Machine-learning estimates, not calculations

{"formula": "cubic Rb₂PtCl₆(111)/cubic BeSe(111)A junction", "xc": "ML-estimated r2SCAN+rVV10", "work of separation (WoS) [J/m2]": 0.65}
{"formula": "Ir(001) coating on MgF₂(101)", "xc": "ML-estimated r2SCAN+rVV10", "remark": "this method failed a lab check: a work of adhesion's change between two substrates", "interfacial cleavage energy [J/m2]": 0.74}
{"formula": "Fe(110) coating on C-terminated Ti₃AlC(001)", "xc": "ML-estimated r2SCAN+rVV10", "remark": "this method has passed no lab check, and failed one on pairs that react", "interfacial cleavage energy [J/m2]": 4.01}
{"formula": "hexagonal MnTe(10-12)/orthorhombic BaBr₂(001) junction", "xc": "ML-estimated r2SCAN+rVV10", "work of separation (WoS) [J/m2]": 0.47}
{"formula": "hexagonal MoC(10-11)/Cu3Au-type VIr₃(100) junction", "xc": "ML-estimated r2SCAN+rVV10", "work of separation (WoS) [J/m2]": 5.16}
{"formula": "tetragonal CuAu(001)/tetragonal Ni₂B(101) junction", "xc": "ML-estimated r2SCAN+rVV10", "work of separation (WoS) [J/m2]": 4.02}
{"formula": "body-centered cubic Li(100)/delafossite PtCoO₂(0001) junction", "xc": "ML-estimated r2SCAN+rVV10", "work of separation (WoS) [J/m2]": 4.79}
{"formula": "MAX-phase Ti₂GaN(0001)/rhombohedral perovskite LaCuO₃(01-12) junction", "xc": "ML-estimated r2SCAN+rVV10", "work of separation (WoS) [J/m2]": 8.51}